Machine-learning estimates, not calculations

| Compound | Theory | Remark | Work of separation [J/m²] |
|---|---|---|---|
| P6/mmm HfB2(10-11) on Cmc21 WP2(010) | ML-predicted r2SCAN+rVV10 | - | 2.11 |
| calcium oxide (100) deposited on lithium chloride (100) | ML-predicted r2SCAN+rVV10 | - | 0.35 |
| Mg(0001) on Mo2N(101) (anti-anatase structure) | ML-predicted r2SCAN+rVV10 | this method has passed no lab check, and failed one on pairs that react | 2.52 |
| tin dioxide (110) deposited on strontium pyrotantalate (010) | ML-predicted r2SCAN+rVV10 | - | 0.61 |
| Pnma PtGe(001) on Fm-3m NaBr(100) | ML-predicted r2SCAN+rVV10 | this method failed a lab check: work of separation | 0.29 |
| yttrium fluoride (101) deposited on dicesium trisulfide (110) | ML-predicted r2SCAN+rVV10 | - | 0.48 |
| tantalum phosphide (001) deposited on trititanium aluminide (20-21) | ML-predicted r2SCAN+rVV10 | - | 4.65 |
| I4/mcm Nb5Ge3(110) on Fm-3m YH2(111) | ML-predicted r2SCAN+rVV10 | - | 2.09 |
| body-centered cubic tungsten(110) deposited on Pt3Ge2(100) | ML-predicted r2SCAN+rVV10 | - | 4.24 |
| Ti2GaC(0001) deposited on barium bismuthate (111) | ML-predicted r2SCAN+rVV10 | this method failed a lab check: work of separation | 5.03 |
| Cu2CdSnTe4(001) deposited on barium calcium tungstate (110) | ML-predicted r2SCAN+rVV10 | - | 0.98 |
| tantalum diboride (10-12) deposited on HoTl(110) | ML-predicted r2SCAN+rVV10 | - | 3.17 |
| Fm-3m HfO2(110) on I41/a HfGeO4(103) | ML-predicted r2SCAN+rVV10 | - | 2.17 |
| Pt3Te4(0001) deposited on palladium(II) selenide (100) | ML-predicted r2SCAN+rVV10 | this method failed a lab check: work of separation | 0.68 |
| scandium dodecaboride (111) deposited on lead iodide (0001) [4H polytype] | ML-predicted r2SCAN+rVV10 | this method failed a lab check: work of separation | 0.3 |
| P-3m1 Ti2O(01-11) on Cmce CoGe2(110) | ML-predicted r2SCAN+rVV10 | - | 3.34 |